Formula	Method	Remark	Valence offset (film less substrate) [eV]
Rb2S(110) on top of cubic La2O3(110)	ML-r²SCAN+rVV10 with HSE06 band edges	-	1.1
ε-GaSe(0001) on top of MgO2H2(0001)	ML-r²SCAN+rVV10 with HSE06 band edges	-	0.2
RbTbSe2(0001) on top of BaS(100)	ML-r²SCAN+rVV10 with HSE06 band edges	4f levels left out	2.6
Cu3TaS4(110) on top of PdS(101), coincidence cell 2	ML-r²SCAN+rVV10 with HSE06 band edges	-	0.1
BaO(100) on top of BeO2H2(001)	ML-r²SCAN+rVV10 with HSE06 band edges	-	2.7
BeS(110) on top of CuGaSe2(110)	ML-r²SCAN+rVV10 with HSE06 band edges	-	-1.7
P21/m HfS3(001) on R-3c Al2O3(0001)	ML-r²SCAN+rVV10 with HSE06 band edges	-	0.2
PbSe(110) on top of hexagonal Si3N4(10-10)	ML-r²SCAN+rVV10 with HSE06 band edges	-	1.6
ZrSe3(001) on top of GaAs(100)	ML-r²SCAN+rVV10 with HSE06 band edges	-	-0.7
InAs(110) on top of CuGaO2(01-12)	ML-r²SCAN+rVV10 with HSE06 band edges	-	0.8
NaF(100) on top of trigonal SiO2(01-11)	ML-r²SCAN+rVV10 with HSE06 band edges	-	-0.1
PbF2(110) on top of CsBr(110)	ML-r²SCAN+rVV10 with HSE06 band edges	-	-0.8
BaCO3(100) on top of NbBO4(110), coincidence cell 2	ML-r²SCAN+rVV10 with HSE06 band edges	-	0.6
Bi2S3(100) on top of Ge2ON2(110)	ML-r²SCAN+rVV10 with HSE06 band edges	-	0.9
PrSF(001) on top of AlPO4(0001)	ML-r²SCAN+rVV10 with HSE06 band edges	4f levels left out	1.8
SrSnO3(001) on top of MgS(100)	ML-r²SCAN+rVV10 with HSE06 band edges	-	-1.9